Estimates, from a fitted model

Columns: ML-estimated ionization potential [eV]; ML-estimated band gap energy [eV]; ML-estimated melting temperature [K]
TeSbH15N6O2 | 6.5, 3.32, 450
Li2PdCl4 | 6.8, 1.94, 680
Na3DySb2 | 3.4, 0.77, 1300
Li2GaH5I3C | 6.0, 3.84, 500
K4Te3I14 | 6.0, 1.56, 700
Ga6H6 | 5.9, 3.03, 390
monoclinic MoPS3 [C2/m] | 5.8, 1.71, 1200
CuAgAsO4 | 7.2, 2.24, 1000
magnesium metastannate | 7.4, 4.58, 2200
In0.69Ga0.31P | 5.7, 1.72, 1300
Sn0.3Si0.7 | 5.0, 0.77, 1100
Ca3Al3Ga6Sb3P8 | 5.2, 1.07, 1300
Zn2SiSnN4 [Pmn21] | 6.2, 2.62, 1800
YHS | 6.4, 2.66, 1800
Ge0.77Sn0.23S | 5.3, 1.43, 860
Zn0.66Sn1.34N2 | 5.6, 1.40, 1400
CsNa2N | 2.4, 0.92, 630
FeH5I3N2Sn | 5.0, 1.98, 650
CaCSO | 6.7, 3.59, 1100
CuCSO | 6.2, 2.94, 680
Br3Rh | 6.6, 1.50, 730
CH6NPdCl3 | 6.7, 2.69, 440
CsCdC3Se3N3 | 6.7, 3.82, 530
Zn0.86Sn1.14N2 | 5.8, 1.39, 1600
F3As | 9.0, 6.23, 300
ZrSe1.66S0.34 | 6.3, 1.20, 1600
ZrS0.72Se1.28 | 6.4, 1.32, 1500
Rb2AgN | 2.6, 1.26, 780
SrCuSeCl | 5.2, 2.69, 1200
CsTi3CdS3N3 | 4.7, 1.55, 1500
ordered Al0.875Ga0.125Sb | 5.2, 1.52, 1200
GeSiO3 | 6.6, 4.35, 1000